Estimates for ideal, clean interfaces

At the ML-estimated r2SCAN+rVV10 level, a ThS2(100) [Pnma]/InAs(100) [F-43m] junction shows a work per unit area to separate the interface into two free surfaces of 1.39 J/m². At the ML-estimated r2SCAN+rVV10 level, a ScAl3(100) [Pm-3m]/CuNbO3(110) [C2/m] junction (remark: this method failed a lab check: work of separation) shows a work per unit area to separate the interface into two free surfaces of 1.94 J/m². According to ML-estimated r2SCAN+rVV10, a GaO2H(100) [Pnma]/Li3Sb(100) [Fm-3m] junction has a work per unit area to separate the interface into two free surfaces of 0.78 J/m². At the ML-estimated r2SCAN+rVV10 level, a Nb3Au(100) [Pm-3n]/TaN(10-10) [P-62m] junction shows a work per unit area to separate the interface into two free surfaces of 5.07 J/m². At the ML-estimated r2SCAN+rVV10 level, a Zr2Ni(110) [I4/mcm]/PdSb2(100) [Pa-3] junction shows a work per unit area to separate the interface into two free surfaces of 2.95 J/m². At the ML-estimated r2SCAN+rVV10 level, a Sr2In2O5(100) [Ima2]/AlInAs2(001) [P-4m2] [zincblende (100)] junction shows a work per unit area to separate the interface into two free surfaces of 2.78 J/m². According to ML-estimated r2SCAN+rVV10, a Pb2ZrTiO6(110) [I4mm] [perovskite (100)]/Cu2ZnSnSe4(100) [I-4] junction has a work per unit area to separate the interface into two free surfaces of 0.45 J/m². At the ML-estimated r2SCAN+rVV10 level, P21/m HfTe3(001) on Pnnm FeAs2(101) (remark: this method failed a lab check: work of separation) shows a work per unit area to separate the interface into two free surfaces of 0.92 J/m². According to ML-estimated r2SCAN+rVV10, a CuPd(110) coating on Nb2O5(110) (B-type pentoxide structure) (remark: this method failed a lab check: a work of adhesion's change between two substrates) has a reversible work per unit area to separate the interface into two free surfaces of 1.13 J/m². According to ML-estimated r2SCAN+rVV10, a Tb(0001) [P6_3/mmc]/RuAl2(001) [Fddd] junction (remark: this method failed a lab check: work of separation) has a work per unit area to separate the interface into two free surfaces of 3.08 J/m². According to ML-estimated r2SCAN+rVV10, Cu3Au(111) on LaB6(111) (calcium hexaboride structure) (remark: this method has passed no lab check, and failed one on pairs that react) has a reversible work per unit area to separate the interface into two free surfaces of 1.72 J/m². According to ML-estimated r2SCAN+rVV10, Pnma Ir2Si(010) on P2/c ScNbO4(110) (remark: this method failed a lab check: work of separation) has a work per unit area to separate the interface into two free surfaces of 1.19 J/m². According to ML-estimated r2SCAN+rVV10, a BaAg5(10-10) [P6/mmm]/Co(0001) [P6_3/mmc] junction has a work per unit area to separate the interface into two free surfaces of 2.14 J/m². According to ML-estimated r2SCAN+rVV10, a PbTe(100) [Fm-3m]/Rb2PtS2(001) [Immm] junction has a work per unit area to separate the interface into two free surfaces of 0.34 J/m². According to ML-estimated r2SCAN+rVV10, a ThN(100) [Fm-3m]/Au(100) [Fm-3m] junction has a work per unit area to separate the interface into two free surfaces of 2.64 J/m². At the ML-estimated r2SCAN+rVV10 level, Fm-3m ErAs(100) on Aem2 Bi2TeO5(100) (remark: this method failed a lab check: work of separation) shows a work per unit area to separate the interface into two free surfaces of 0.95 J/m². According to ML-estimated r2SCAN+rVV10, a Co(100) [Fm-3m]/ScPd3(100) [Pm-3m] junction has a work per unit area to separate the interface into two free surfaces of 3.55 J/m². At the ML-estimated r2SCAN+rVV10 level, a NbSi2(0001) [P6_222]/Pb(100) [Fm-3m] junction shows a work per unit area to separate the interface into two free surfaces of 1.59 J/m². According to ML-estimated r2SCAN+rVV10, P6/mmm LaCu2(10-11) on P63/mmc MnSb(10-10) has a work per unit area to separate the interface into two free surfaces of 1.79 J/m². According to ML-estimated r2SCAN+rVV10, a W(110) [Im-3m]/ZrGe(010) [Pnma] junction has a work per unit area to separate the interface into two free surfaces of 3.87 J/m². According to ML-estimated r2SCAN+rVV10, a Rh(110) [Fm-3m]/Nb5Se4(110) [I4/m] junction has a work per unit area to separate the interface into two free surfaces of 2.73 J/m². According to ML-estimated r2SCAN+rVV10, a RuP2(010) [Pnnm]/BaI2(001) [Pnma] junction has a work per unit area to separate the interface into two free surfaces of 0.5 J/m². At the ML-estimated r2SCAN+rVV10 level, an YSi(010) [Cmcm]/TiNiSn(110) [F-43m] junction (remark: this method failed a lab check: work of separation) shows a work per unit area to separate the interface into two free surfaces of 2.54 J/m². At the ML-estimated r2SCAN+rVV10 level, a Ti2O(10-10) [P-3m1]/Ca2Si(100) [Pnma] junction (remark: this method failed a lab check: work of separation) shows a work per unit area to separate the interface into two free surfaces of 2.2 J/m².